compound  space group  system  theory  remark  result
GaSb0.0625P0.9375/AlP0.6875As0.3125 heterostructure on a (001) GaAs0.5P0.5 substrate  -  -  ML-HSE06 + SOC  this method failed a lab check  conduction band offset Ec(second layer) − Ec(first layer) -0.40 eV
MgCd2TeSe2  Cmc21  (110) surface  ML-r²SCAN+rVV10  -  γ_surf 0.42 J/m^2
ZnO(10-10)/SrVO3 interface  -  -  ML-r²SCAN with HSE06 band edges  this method failed a lab check  n-type Schottky barrier 0.02 eV
silver scandium indium oxide Ag2ScInO4  P-3m1, No. 164  nitrogen dopant on an oxygen site (N_{O})  ML-DD-RSH-CAM  further charges may be stable  charge-state transition level (0/-) referenced to the VBM 1.53 eV
PbRuO3/KNbO3 on PrScO3(001)  -  -  an ML model of a dielectric-dependent hybrid + SOC  this method failed a lab check  valence band offset Ev(first layer) − Ev(second layer) 0.45 eV
Ba2Co3Al9  Cmcm  -  ML-r2SCAN meta-GGA  -  E_form -0.24 eV/atom
melt-quenched amorphous Te-Se-Sb (11 at.% Se and 9 at.% Sb, balance Te)  -  -  ML-r²SCAN+rVV10  a learned potential made the glass  volumetric mass density 5.71 g/cm³
melt-quenched amorphous Ge-Se-Ta (43 at.% Se and 9 at.% Ta, balance Ge)  -  -  ML-r²SCAN+rVV10  a learned potential made the glass  elastic modulus (E) 40.3 GPa
F-43m BAs(110) on Pnma ThSe2(100)  -  -  ML-r²SCAN+rVV10 with HSE06 band edges  -  valence band offset Ev(film) − Ev(substrate) 0.60 eV
Ta3CN2  Cc, No. 9  -  ML-r2SCAN meta-GGA  -  average linear thermal expansion coefficient at 300 K 4.6 ppm/K
C12H21NO  P2_1, No. 4  -  ML-r²SCAN+rVV10  -  E_form -0.17 eV/atom
SrGeO3/LaAlO3 heterostructure on a (001) AgNbO3 substrate  -  -  an ML model of a dielectric-dependent hybrid + SOC  this method failed a lab check  conduction band offset Ec(second layer) − Ec(first layer) 3.22 eV